These calculated values have been blurred a little, so none is exact.

The short answer is that the approximate r2SCAN+rVV10 with HSE06 band edges Ec(MoSSe) - Ec(ZrSe2) for a vertical MoSSe/ZrSe2 heterostructure of monolayers is 1.5 eV.
Density functional theory with approximate r2SCAN+rVV10 with HSE06 band edges puts the Ec(GeH) - Ec(antimonene) for a vertical GeH/antimonene heterostructure of monolayers at about 0.59 eV.
We consider a vertical MoS2/HfSeS heterostructure of monolayers, for which the approximate r2SCAN+rVV10 with HSE06 band edges Ec(MoS2) - Ec(HfSeS) is about 0.7 eV.
For a vertical PtSTe/SnS heterostructure of monolayers, the approximate r2SCAN+rVV10 with HSE06 band edges Ec(PtSTe) - Ec(SnS) is about -0.34 eV.
Turning to a vertical HfNI/GaS heterostructure of monolayers, the approximate r2SCAN+rVV10 with HSE06 band edges Ec(HfNI) - Ec(GaS) amounts to about -0.20 eV.
Within the approximate r2SCAN+rVV10 with HSE06 band edges approximation, the Ec(BiOI) - Ec(GaGeTe) for BiOI on GaGeTe takes the value about -1.32 eV.
Applied to BiOCl on ZrNCl, approximate r2SCAN+rVV10 with HSE06 band edges gives the Ec(BiOCl) - Ec(ZrNCl) as about -0.10 eV.
Property: Ec(LaOBr) - Ec(PtSe2); system: LaOBr on PtSe2; approximate r2SCAN+rVV10 with HSE06 band edges value: about 1.60 eV.
Evaluating the Ec(WTeSe) - Ec(Mo0.5W0.5Se2) for a vertical WTeSe/MoxW1−xSe2 (x = 0.5) heterostructure of monolayers with approximate r2SCAN+rVV10 with HSE06 band edges gives about -0.44 eV.
Within the approximate r2SCAN+rVV10 with HSE06 band edges approximation, the Ec(BiI3) - Ec(In2Se3-oct) for a vertical BiI3/In2Se3-oct heterostructure of monolayers takes the value about 1.18 eV.
If you need the Ec(WSi2N4) - Ec(PtS2) for a vertical WSi2N4/PtS2 heterostructure of monolayers, approximate r2SCAN+rVV10 with HSE06 band edges gives 1.6 eV.
For a system consisting of MoS2 on MgPSe3, the approximate r2SCAN+rVV10 with HSE06 band edges Ec(MoS2) - Ec(MgPSe3) is about -0.21 eV.
With approximate r2SCAN+rVV10 with HSE06 band edges, the Ec(SnSe2) - Ec(Mo0.25W0.75S2) for a vertical SnSe2/MoxW1−xS2 (x = 0.25) heterostructure of monolayers is -1.04 eV.
If you need the Ec(Mo0.75W0.25Te2) - Ec(MoS2) for a vertical MoxW1−xTe2 (x = 0.75)/MoS2 heterostructure of monolayers, approximate r2SCAN+rVV10 with HSE06 band edges gives 0.3 eV.
Approximate r2SCAN+rVV10 with HSE06 band edges puts the Ec(BiOCl) - Ec(WSTe) for a vertical BiOCl/WSTe heterostructure of monolayers (remark: unreliable, as it has next to no gap) at -1.6 eV.
Modelling a vertical ZrNCl/PbI2 heterostructure of monolayers with approximate r2SCAN+rVV10 with HSE06 band edges, one finds that the Ec(ZrNCl) - Ec(PbI2) is 0.10 eV.
